MoPt2Si3 on top of 6H-SiC (0001)
functional: ML-r2SCAN
interface energy: 1.37 J/m2